Estimated by a model fitted to DFT

At the surrogate r2SCAN level, substitutional Sc on the Ga sublattice diffusing with a Ga vacancy [-3] in GaSb (zinc-blende) shows a diffusion barrier of 1.88 eV.
According to ML-predicted HSE06, Li_Y–V_Y pair in the -5 charge state in YOF (rhombohedral) has a migration energy of 2.36 eV.
According to ML-r2SCAN, the +1 state of interstitial Ga in zinc-blende ZnSe has a long-range migration barrier of 0.91 eV.
According to ML-predicted r2SCAN, mobile interstitial Zr [+4] in ZnTe [F-43m] (zinc-blende) has a migration barrier of 1.59 eV.
According to surrogate r2SCAN, Cl(i) [+3] in zircon, ZrSiO4 has a kinetic barrier to long-range diffusion of 1.13 eV.
At the ML-HSE06 level, Cr_Si bound to a nearest-neighbour Si vacancy carrying total charge +1 in SiC [P63mc] (4H) shows a migration barrier of 5.78 eV.
At the ML-HSE06 level, interstitially diffusing Mo in charge state +1 in ZrO2 [P21/c] (monoclinic) shows a migration barrier of 2.69 eV.
According to ML-estimated HSE06, interstitially diffusing P, q = +3 in TiO2 (anatase) has a migration barrier of 1.7 eV.
According to surrogate r2SCAN, Si(i)^+2 in C (diamond-cubic) has a hopping barrier for long-range diffusion of 2.17 eV.
According to ML-estimated r2SCAN, W substituting Be and migrating via a Be vacancy in the +2 charge state in wurtzite BeO has a hopping barrier for long-range diffusion of 2.8 eV.
At the surrogate r2SCAN level, Ta atom at an interstitial site in the +3 charge state in Al2O3 [C2/m] (θ-phase) shows an activation energy for migration of 1.75 eV.
According to ML-predicted r2SCAN, Bi substituting Pt and migrating via a Pt vacancy in Pt [Fm-3m] (fcc) has an energy barrier for diffusion (excluding formation) of 1.61 eV.
According to ML-estimated r2SCAN, the interstitial Co atom [0] in fluorite CaF2 has an energy barrier for diffusion (excluding formation) of 1.09 eV.
According to ML-estimated r2SCAN, mobile interstitial Pd with charge +3 in HfO2 (monoclinic) has an activation energy for migration of 3.53 eV.
At the estimated r2SCAN level, H_int in charge state -1 in InGaZnO4 [P2/m] (ordered crystalline) shows a migration barrier of 0.78 eV.
According to ML-r2SCAN, interstitially diffusing P with charge -1 in Y2O3 [Ia-3] (bixbyite) has a migration energy of 1.39 eV.